Calculated results with some random noise added

cubic Sc2O3 in Ia-3, Si on Sc's site next to interstitial H / approximate hybrid DFT (HSE06) / binding energy (positive if they attract) (Fermi level at the host's own trapped hole's level) 0.12 eV
monoclinic zirconia in P2₁/c, Mg_{Zr}–Ga_{Zr} center / approximate hybrid DFT (HSE06) / binding energy (positive if they attract) (Fermi level at mid-gap) 0.02 eV